melt-quenched amorphous Hf₀.₅₈C₀.₂₂H₀.₂ (2.024 g/cm3) / ML-r2SCAN (remark: a learned potential made the glass) / static dielectric constant: 15.8
melt-quenched amorphous In₀.₅₇Ga₀.₃₂Sn₀.₁₁Ox / ML-r2SCAN (remark: a learned potential made the glass) / static dielectric constant: 14.7
melt-quenched amorphous In₀.₁₁Si₀.₂₁Te₀.₃₉Se₀.₂₉ / ML-r2SCAN (remark: a learned potential made the glass) / static dielectric constant: 11.4
melt-quenched amorphous B₀.₇₄Sc₀.₂₆O₁.₅ / ML-r2SCAN (remark: a learned potential made the glass) / static dielectric constant: 6.93
amorphous Co86Si14 oxide / ML-r2SCAN (remark: a learned potential made the glass) / static dielectric constant: 11.7
melt-quenched amorphous aluminum zirconium hafnium oxynitride (Zr/(Al+Zr+Hf) = 0.3, Hf/(Al+Zr+Hf) = 0.16, N/(N+O) = 0.23) / ML-r2SCAN (remark: a learned potential made the glass) / static dielectric constant: 16.2
amorphous Ta36Ag32Sn32 oxide / ML-r2SCAN (remark: a learned potential made the glass) / static dielectric constant: 17.9
amorphous As31Ge12In7Se50 / ML-r2SCAN (remark: a learned potential made the glass) / static dielectric constant: 12.8
melt-quenched amorphous B₀.₆₁Al₀.₁₆Na₀.₁₄Si₀.₀₉O₁.₄₁ / ML-r2SCAN (remark: a learned potential made the glass) / static dielectric constant: 4.71
melt-quenched amorphous Si₀.₄₇Mg₀.₄₅Al₀.₀₈O₁.₅₁ / ML-r2SCAN (remark: a learned potential made the glass) / static dielectric constant: 6.95
amorphous In43Si31Li26 oxide / ML-r2SCAN (remark: a learned potential made the glass) / static dielectric constant: 10.3
amorphous As31Pb27Zr23Ti19 oxide / ML-r2SCAN (remark: a learned potential made the glass) / static dielectric constant: 17.4
melt-quenched amorphous Hf₀.₆₄Ta₀.₂₅Si₀.₁₁O₂.₁₂ / ML-r2SCAN (remark: a learned potential made the glass) / static dielectric constant: 16.5
melt-quenched amorphous Ti₀.₈₃Zn₀.₁₇O₁.₈₃ / ML-r2SCAN (remark: a learned potential made the glass) / static dielectric constant: 29.7
amorphous Sn37Se63 / ML-r2SCAN (remark: a learned potential made the glass) / static dielectric constant: 24.2
melt-quenched amorphous Si₀.₉₆K₀.₀₄O₁.₉₄ / ML-r2SCAN (remark: a learned potential made the glass) / static dielectric constant: 4.06
melt-quenched amorphous In₀.₇₂Ga₀.₁₉Zn₀.₀₉Ox / ML-r2SCAN (remark: a learned potential made the glass) / static dielectric constant: 15.2
melt-quenched amorphous Ca₀.₆₆B₀.₃₄O₁.₁₇ / ML-r2SCAN (remark: a learned potential made the glass) / static dielectric constant: 10.9
melt-quenched amorphous Ta₀.₆₂Mg₀.₃₂Sc₀.₀₆O₁.₉₆ / ML-r2SCAN (remark: a learned potential made the glass) / static dielectric constant: 16.6
melt-quenched amorphous Sn₀.₅₁In₀.₂₈Si₀.₂₁O₁.₈₆ / ML-r2SCAN (remark: a learned potential made the glass) / static dielectric constant: 12.7
melt-quenched amorphous Al₀.₇₃B₀.₁₃Si₀.₀₇Zr₀.₀₇O₁.₅₇ / ML-r2SCAN (remark: a learned potential made the glass) / static dielectric constant: 8.4
amorphous Se53Zn47 oxide / ML-r2SCAN (remark: a learned potential made the glass) / static dielectric constant: 9.9
amorphous Hf49La19Al17Ti15 oxide / ML-r2SCAN (remark: a learned potential made the glass) / static dielectric constant: 19.7
amorphous B82La12Si6 oxide / ML-r2SCAN (remark: a learned potential made the glass) / static dielectric constant: 6.01